Surrogate-model predictions (not first-principles results):

1. glassy Ag0.05As0.28S0.67: ML-r2SCAN+rVV10 (remark: a learned potential made the glass) Young's modulus 16.3 GPa